Machine-learning estimates, not calculations

Si(111)/InSe(0001) [P6<sub>3</sub>/mmc]
functional: estimated r2SCAN+rVV10
work of separation: 0.95 J/m²

Ag(110)/Bi<sub>2</sub>In<sub>4</sub>S<sub>9</sub>(001)
functional: estimated r2SCAN+rVV10
remark: this method failed a lab check: work of separation
work of separation: 1.05 J/m²

HfO<sub>2</sub>(011) [Pbca]/CaZn<sub>2</sub>As<sub>2</sub>(0001)
functional: estimated r2SCAN+rVV10
work of separation: 0.94 J/m²

Pm-3m YPd3(111) on Fm-3m AcH2(110)
functional: estimated r2SCAN+rVV10
work of separation: 1.83 J/m²

GaP(110)/AgAlS<sub>2</sub>(110)
functional: estimated r2SCAN+rVV10
work of separation: 0.73 J/m²

Mo<sub>2</sub>C(010)/Mo<sub>3</sub>Te<sub>4</sub>(01-12)
functional: estimated r2SCAN+rVV10
work of separation: 1.86 J/m²

TbMg(100)/TmIn<sub>3</sub>(110)
functional: estimated r2SCAN+rVV10
work of separation: 2.33 J/m²

IrGe(001)/Cs<sub>2</sub>Se<sub>3</sub>(110)
functional: estimated r2SCAN+rVV10
remark: this method failed a lab check: work of separation
work of separation: 0.77 J/m²